Surrogate-model predictions

ML-r²SCAN+rVV10 gives the Pt(001)/SiO2(110) (rutile structure) interface (remark: this method failed a lab check: a work of adhesion's change between two substrates) an ideal work of separation (W_sep) of 0.9 J m⁻².

ML-r²SCAN+rVV10 gives L12 ThRh3(100) on a CrSi2-type TaGe2(0001) substrate a separation work of 4.5 J m⁻².

ML-r²SCAN+rVV10 predicts that A15 W(110) on a tetragonal AgTaF6(001) substrate (remark: this method failed a lab check: work of separation) has a separation work of 1.7 J m⁻².

ML-r²SCAN+rVV10 predicts that Chevrel-phase Mo3Te4(10-11) on a trigonal Ti6O(10-10) substrate has a separation work of 2.6 J m⁻².

ML-r²SCAN+rVV10 gives hexagonal Mg(10-10) on a cubic HfB12(111) substrate a separation work of 3.8 J m⁻².

ML-r²SCAN+rVV10 predicts that rhombohedral Bi(0001) on a monoclinic YNbO4(010) substrate (remark: this method failed a lab check: work of separation) has a separation work of 0.3 J m⁻².

ML-r²SCAN+rVV10 gives monoclinic NdPO4(010) on a tetragonal CaO2(001) substrate a separation work of 0.5 J m⁻².

ML-r²SCAN+rVV10 gives cubic TaIr3(100) on a cubic CsPbCl3(100) substrate (remark: this method failed a lab check: work of separation) a separation work of 1.7 J m⁻².